Neural-network predictions for known or invented materials (not calculations)

Crystal	Symmetry	Case	Method	Remark	Result
Be2RbCs3F8	P-3m1, no. 164	(0001)-oriented surface	ML-r2SCAN meta-GGA	-	E_vac − E_VBM 6.80 eV
SrTiO3(110) with a SrMg2Bi2(0001) overlayer	-	-	ML-r2SCAN+rVV10	this method failed a lab check	work of separation 0.94 J m⁻²